rhombohedral AlCrNbO₆ in R3̄ by ML-r2SCAN+U → predicted band gap 0.43 eV
orthorhombic BaAu₄Ge₃ in Pmmn by ML-r2SCAN (remark: without LO-TO splitting) → ω_max(Γ) 209 cm^-1
Ba₂OTe(001)/LaScO₃(100) by ML-r2SCAN+rVV10 (remark: this method failed a lab check) → W_sep 0.55 J/m²
orthorhombic La₂AlGa₂NiAg₃ in Imm2 by ML-r2SCAN → G-modulus 26.3 GPa
hexagonal ScZn₈Te₇PS₅ in P6₃mc by ML-r2SCAN+rVV10 → formation energy -0.68 eV atom⁻¹
crystalline W₃TiC₄ deposited on a-ZrO₂ by ML-r2SCAN (remark: a learned potential made the glass) → work of adhesion W_ad for rigid separation 1.69 J/m²
Tc solute in Ag at 700 K by ML-r2SCAN → GB segregation free energy -0.03 eV
orthorhombic La₄HfZr₂Nb₈Zn₆ in Cmmm, (010) face by ML-r2SCAN → electron work function 2.77 eV